Machine-learning estimates, not calculations

We ran estimated r2SCAN on mobile interstitial Sb with charge -1 in ZrSiO4 (I41/amd) (zircon-type) and found that its migration barrier is 0.48 eV.

When interstitially diffusing Ru with charge 0 in AlAs (F-43m) (zinc-blende) is calculated with surrogate r2SCAN, the migration barrier is 1.11 eV.

We ran surrogate r2SCAN on interstitial As, q = 0 in ZnTe (F-43m) (zinc-blende) and found that its migration barrier is 0.36 eV.

When diffusing Cr interstitials in charge state +3 in Si (diamond-cubic) is calculated with ML-estimated r2SCAN, the rate-limiting migration barrier is 1.26 eV.

We ran ML-predicted r2SCAN on the +1 state of F in interstitial configuration in bixbyite Sc2O3 and found that its migration barrier is 2.28 eV.

When B migration by the interstitial mechanism in ZrO2 (P21/c) (monoclinic, charge +1) is calculated with ML-r2SCAN, the energy barrier for diffusion (excluding formation) is 1.24 eV.

When Mo interstitial in the 0 charge state in Si2N2O (orthorhombic) is calculated with ML-r2SCAN, the migration barrier is 0.93 eV.

We ran ML-predicted r2SCAN on the interstitial Sb atom in charge state +3 in rock-salt MgO and found that its kinetic barrier to long-range diffusion is 2.27 eV.

We ran ML-HSE06 on migration of interstitial palladium in Ga2O3 (C2/m) (β-phase, charge +1) and found that its migration energy is 0.28 eV.

We ran ML-estimated r2SCAN on Be atom at an interstitial site in charge state +2 in BN (zinc-blende) and found that its long-range migration barrier is 1.69 eV.

When Cr on Zr moving with a neighbouring V_Zr in ZrN (rock-salt) is calculated with ML-estimated r2SCAN, the migration barrier is 3.71 eV.

When O(i) in the -2 charge state in germanium is calculated with ML-r2SCAN, the migration barrier is 1.37 eV.